Task: estimate the ML-r2SCAN result for orthorhombic RhRu₂Sc(101) surface (space group Pnma).
Answer: surface energy 2.21 J m⁻²

Q: What does ML-HSE06 give for rhombohedral ordered CuAlTe₀.₅S₁.₅(0001) surface (space group R3m) (from the bulk band edges)?
A: The ionization potential is 4.93 eV.